Machine-learning estimates, not calculations

[ML-estimated r2SCAN+rVV10] vanadium aluminum carbide (0001)/vanadium nitride (100): work of separation W_sep = 4.04 J m-2
[ML-estimated r2SCAN+rVV10] P-421m BaSe3(001) on Pna21 MgSiN2(010): work of separation W_sep = 0.77 J m-2
[ML-estimated r2SCAN+rVV10] aluminum diboride (10-12)/cobalt monosilicide (100): work of separation W_sep = 2.92 J m-2
[ML-estimated r2SCAN+rVV10] hexagonal carbon(0001)/calcium cyanamide (01-12) (remark: this method failed a lab check: work of separation): work of separation W_sep = 0.29 J m-2
[ML-estimated r2SCAN+rVV10] molybdenum diselenide (0001)/barium oxide (100): work of separation W_sep = 0.41 J m-2
[ML-estimated r2SCAN+rVV10] Im-3m V(110) on P3221 SiO2(01-11) (remark: this method failed a lab check: work of separation): work of separation W_sep = 2.91 J m-2
[ML-estimated r2SCAN+rVV10] interface between thallium(0001) and molybdenum disilicide-structured tungsten disilicide (001) (remark: this method has passed no lab check, and failed one on pairs that react): work of separation W_sep = 1.52 J m-2
[ML-estimated r2SCAN+rVV10] FeNi(001)/silica(001) (I-42d) (remark: this method failed a lab check: work of separation): work of separation W_sep = 2.31 J m-2
[ML-estimated r2SCAN+rVV10] barium antimonate (10-11)/NaErS2(10-11): work of separation W_sep = 0.9 J m-2
[ML-estimated r2SCAN+rVV10] CoPt(001)/magnesium iodide (0001) (remark: this method failed a lab check: work of separation): work of separation W_sep = 0.39 J m-2
[ML-estimated r2SCAN+rVV10] tungsten monoboride (001)/antimony telluride (0001) (remark: this method failed a lab check: work of separation): work of separation W_sep = 0.92 J m-2
[ML-estimated r2SCAN+rVV10] antimony selenide (100)/AlInAs2(100) [zincblende (110)]: work of separation W_sep = 0.45 J m-2
[ML-estimated r2SCAN+rVV10] LuMg(100)/lithium chloride (100) (remark: this method failed a lab check: work of separation): work of separation W_sep = 0.87 J m-2
[ML-estimated r2SCAN+rVV10] ScNi2(111)/zirconium(0001): work of separation W_sep = 4.38 J m-2
[ML-estimated r2SCAN+rVV10] PrPt2(100)/titanium(10-11): work of separation W_sep = 4.09 J m-2
[ML-estimated r2SCAN+rVV10] interface between titanium aluminide (101) and C-terminated antiperovskite-structured Ti3AlC(001) (remark: this method has passed no lab check, and failed one on pairs that react): work of separation W_sep = 3.39 J m-2
[ML-estimated r2SCAN+rVV10] I4/mmm In(110) on Fddd TiSi2(010): work of separation W_sep = 1.61 J m-2
[ML-estimated r2SCAN+rVV10] P-6m2 LiPd(10-11) on P4/mbm V3B2(110): work of separation W_sep = 3.28 J m-2
[ML-estimated r2SCAN+rVV10] niobium(111)/V3Ge(111): work of separation W_sep = 4.42 J m-2
[ML-estimated r2SCAN+rVV10] CaAg(001)/silver(111): work of separation W_sep = 1.83 J m-2
[ML-estimated r2SCAN+rVV10] aluminum nitride (10-10)/BiAlO3(11-20): work of separation W_sep = 2.27 J m-2
[ML-estimated r2SCAN+rVV10] Pm-3m LuMg(111) on Pm-3m TaIr3(111): work of separation W_sep = 3.95 J m-2
[ML-estimated r2SCAN+rVV10] P-3m1 Ba5Ta4O15(0001) on Fm-3m CaSe(100): work of separation W_sep = 0.44 J m-2
[ML-estimated r2SCAN+rVV10] copper gallium telluride (110)/lead selenide (110): work of separation W_sep = 0.78 J m-2
[ML-estimated r2SCAN+rVV10] Cmcm LaRh(010) on Fd-3m ZrW2(110): work of separation W_sep = 2.81 J m-2
[ML-estimated r2SCAN+rVV10] interface between osmium(0001) and orthorhombic perovskite-structured strontium hafnate (001) (remark: this method failed a lab check: a work of adhesion's change between two substrates): work of separation W_sep = 1.47 J m-2
[ML-estimated r2SCAN+rVV10] PaAs2(001)/TaIr3(111): work of separation W_sep = 3.01 J m-2
[ML-estimated r2SCAN+rVV10] interface between vanadium(110) and FeB-structured titanium monosilicide (001) (remark: this method has passed no lab check, and failed one on pairs that react): work of separation W_sep = 4.16 J m-2
[ML-estimated r2SCAN+rVV10] Li(110) on Li3PO4(110) (lithiophosphate structure) (remark: this method failed a lab check: a work of adhesion's change between two substrates): work of separation W_sep = 0.72 J m-2
[ML-estimated r2SCAN+rVV10] scandium dodecaboride (110)/trichromium silicide (110): work of separation W_sep = 6.09 J m-2
[ML-estimated r2SCAN+rVV10] HfIr3(111)/zinc aluminate (111) (remark: this method failed a lab check: work of separation): work of separation W_sep = 3.48 J m-2
[ML-estimated r2SCAN+rVV10] fcc cobalt(100)/Ti2Se(100): work of separation W_sep = 4.16 J m-2